Output of a DFT surrogate for real and hypothetical materials (not first-principles results)

At the ML-r2SCAN with HSE06 band edges level, ZrGe on α-Ga2O3(0001) (remark: this method failed a lab check) shows an electron barrier of 0.24 eV.
At the ML-r2SCAN with HSE06 band edges level, the GaN(0001)/Nb<sub>3</sub>Ir interface (remark: this method failed a lab check) shows an electron barrier of 0.65 eV.
According to ML-r2SCAN with HSE06 band edges, the Ge(110)/ZrCu<sub>5</sub> interface (remark: this method failed a lab check) has an electron barrier of 0.43 eV.
According to ML-r2SCAN with HSE06 band edges, the ZnO(000-1)/MoB interface (remark: this method failed a lab check) has an electron barrier of -0.18 eV.
At the ML-r2SCAN with HSE06 band edges level, the AlGaN<sub>2</sub>(0001)/ScCo<sub>2</sub> interface (remark: this method failed a lab check) shows an electron barrier of 1.15 eV.
According to ML-r2SCAN with HSE06 band edges, the α-Ga<sub>2</sub>O<sub>3</sub>(0001)/RhGe interface (remark: this method failed a lab check) has an electron barrier of 1.36 eV.
According to ML-r2SCAN with HSE06 band edges, the Si(001)/Pd<sub>2</sub>Ge interface (remark: this method failed a lab check) has an electron barrier of 0.58 eV.
According to ML-r2SCAN with HSE06 band edges, the Ge(001)/MgRh interface (remark: this method failed a lab check) has an electron barrier of 0.59 eV.
At the ML-r2SCAN with HSE06 band edges level, the F-terminated diamond(111)/V<sub>3</sub>Pt interface (remark: this method failed a lab check) shows an electron barrier of 0.50 eV.
According to ML-r2SCAN with HSE06 band edges, the AlGaN<sub>2</sub>(000-1)/ScPt<sub>3</sub> interface (remark: this method failed a lab check) has an electron barrier of 1.76 eV.
At the ML-r2SCAN with HSE06 band edges level, the InAlP<sub>2</sub>(001)/ZrRuSi interface (remark: this method failed a lab check) shows an electron barrier of 1.03 eV.
According to ML-r2SCAN with HSE06 band edges, the F-terminated diamond(001)/RhPb interface (remark: this method failed a lab check) has an electron barrier of 1.20 eV.
According to ML-r2SCAN with HSE06 band edges, the Ge(001)/La<sub>3</sub>Se<sub>4</sub> interface (remark: this method failed a lab check) has an electron barrier of 0.28 eV.
According to ML-r2SCAN with HSE06 band edges, the O-terminated diamond(111)/Sc<sub>3</sub>CoC<sub>4</sub> interface (remark: this method failed a lab check) has an electron barrier of 3.81 eV.
At the ML-r2SCAN with HSE06 band edges level, PtCoO2 on F-terminated diamond(001) (remark: this method failed a lab check) shows an electron barrier of 2.03 eV.
According to ML-r2SCAN with HSE06 band edges, ZrB12 on Si(001), with segregated Er (remark: this method failed a lab check; 4f levels left out) has an electron barrier of 0.21 eV.
According to ML-r2SCAN with HSE06 band edges, the Si(110)/NbNi<sub>3</sub> interface (remark: this method failed a lab check) has an electron barrier of 0.51 eV.
At the ML-r2SCAN with HSE06 band edges level, PdGe on c-BN(110) (remark: this method failed a lab check) shows an electron barrier of 2.52 eV.
According to ML-r2SCAN with HSE06 band edges, the InAlAs<sub>2</sub>(001)/TiZn<sub>3</sub> interface (remark: this method failed a lab check) has an electron barrier of 0.48 eV.
According to ML-r2SCAN with HSE06 band edges, FeB4 on ZnO(000-1) (remark: this method failed a lab check) has an electron barrier of -0.27 eV.
According to ML-r2SCAN with HSE06 band edges, the Ge(110)/Ru<sub>2</sub>Si interface (remark: this method failed a lab check) has an electron barrier of 0.54 eV.
According to ML-r2SCAN with HSE06 band edges, the Si(110)/Nb<sub>3</sub>Ga<sub>2</sub> interface, with segregated Sb (remark: this method failed a lab check) has an electron barrier of 0.29 eV.
According to ML-r2SCAN with HSE06 band edges, the Ga<sub>2</sub>AsSb(001)/CuGa<sub>2</sub> interface (remark: this method failed a lab check) has an electron barrier of 0.22 eV.
At the ML-r2SCAN with HSE06 band edges level, the H-terminated diamond(001)/PdTe interface (remark: this method failed a lab check) shows an electron barrier of 4.91 eV.
At the ML-r2SCAN with HSE06 band edges level, YC2 on AlN(0001) (remark: this method failed a lab check) shows an electron barrier of 1.78 eV.
At the ML-r2SCAN with HSE06 band edges level, the β-Ga<sub>2</sub>O<sub>3</sub>(001)/Co<sub>2</sub>Si interface (remark: this method failed a lab check) shows an electron barrier of 0.61 eV.
According to ML-r2SCAN with HSE06 band edges, Y2Au on Ga2AsSb(001) (remark: this method failed a lab check) has an electron barrier of -0.22 eV.
According to ML-r2SCAN with HSE06 band edges, the GaN(10-10)/Ag<sub>3</sub>Sn interface (remark: this method failed a lab check) has an electron barrier of 1.16 eV.
According to ML-r2SCAN with HSE06 band edges, the SiGe(001)/TaCr<sub>2</sub> interface (remark: this method failed a lab check) has an electron barrier of 0.63 eV.
According to ML-r2SCAN with HSE06 band edges, the Si(111)/NbIr interface, with segregated Cl (remark: this method failed a lab check) has an electron barrier of 0.49 eV.
According to ML-r2SCAN with HSE06 band edges, the Si(001)/ZrNi<sub>2</sub>Ga interface, with segregated Pd (remark: this method failed a lab check) has an electron barrier of 0.44 eV.
According to ML-r2SCAN with HSE06 band edges, the BAs(001)/ScIr<sub>2</sub> interface (remark: this method failed a lab check) has an electron barrier of 1.12 eV.